Machine-learning estimates, not calculations

Zr$_9$S$_2$(001) (I4$_1$/amd)/V$_3$Sn(100) (Pm$\bar{3}$n) by estimated r2SCAN+rVV10 -> W$_{sep}$ 3.86 J m-2
MgAu(110) (Pm$\bar{3}$m)/ScRh$_3$(110) (Pm$\bar{3}$m) by estimated r2SCAN+rVV10 -> W$_{sep}$ 3 J m-2
Cr$_3$Si(111) (Pm$\bar{3}$n)/Ti$_8$C$_5$(0001) (R$\bar{3}$m) by estimated r2SCAN+rVV10 -> W$_{sep}$ 5.93 J m-2
SrTl(110) (Pm$\bar{3}$m)/HfO$_2$(110) (Pca2$_1$) by estimated r2SCAN+rVV10 (remark: this method failed a lab check: work of separation) -> W$_{sep}$ 1.44 J m-2
LiI(110) (Fm$\bar{3}$m)/GeO$_2$(110) (P4$_2$/mnm) by estimated r2SCAN+rVV10 -> W$_{sep}$ 0.92 J m-2
NaLuS$_2$(0001) (R$\bar{3}$m)/InSe(0001) (R3m) by estimated r2SCAN+rVV10 -> W$_{sep}$ 0.25 J m-2
Pt$_2$Si(112) (I4/mmm)/YbHg(100) (Pm$\bar{3}$m) by estimated r2SCAN+rVV10 -> W$_{sep}$ 3.38 J m-2
Ti$_2$N(110) (P4$_2$/mnm)/YGa$_2$(0001) (P6/mmm) by estimated r2SCAN+rVV10 -> W$_{sep}$ 3.39 J m-2